# Output of a DFT surrogate (not simulated directly)

We ran ML-r2SCAN on the (11-20) face of Ga4La7 (P-6m2) and found that its work function is 2.88 eV.
When TmSeI (R-3c) is calculated with ML-r2SCAN and r2SCAN+rVV10, the static dielectric constant is 9.6.
When the GaSb/In0.25Al0.1875Ga0.5625As0.25Sb0.75 heterojunction grown on In0.5625Al0.4375P(001) is calculated with ML-HSE06 with spin–orbit coupling (remark: this method failed a lab check), the hole barrier from the first layer into the second is 0.22 eV.
We ran ML-r2SCAN with HSE06's shift on melt-quenched amorphous lanthanum-selenium-sulfur (29 at.% La, 32 at.% Se and 39 at.% S) (remark: a learned potential made the glass; this method failed a lab check) and found that its estimated Tauc gap is 2.24 eV.
When a LaSi contact to AlN(0001) is calculated with ML-r2SCAN, the interface energy is 1.67 J/m².
When amorphous Si93K7 oxynitride with 33% N is calculated with ML-r2SCAN+rVV10 (remark: a learned potential made the glass), the density is 2.54 g/cm³.
When 1L GeS on a ZrSiSe electrode is calculated with ML-r2SCAN+rVV10, the unrelaxed work of separation is 0.30 J/m².
When SnZnP2 (I-42d) is calculated with ML-r2SCANh, the static dielectric constant is 11.9.
We ran ML-r2SCAN on CuF2 (P4_2/mnm) and found that its electronic permittivity is 2.98.
We ran an ML model of a dielectric-dependent hybrid with spin–orbit coupling on the Ba0.5Sr0.5Sn0.25Ge0.75O3/BiAlO3 heterojunction grown on CaHfO3(001) (remark: this method failed a lab check) and found that its hole barrier from the first layer into the second is -0.59 eV.
We ran ML-HSE06 on the (001) face of Ti2CrSr3O9 (C2/m) (from the bulk band edges) and found that its ionization potential is 5.62 eV.
When PbCa5Ge2 (I4/mcm) is calculated with ML-r2SCAN+rVV10, the shear modulus is 29.6 GPa.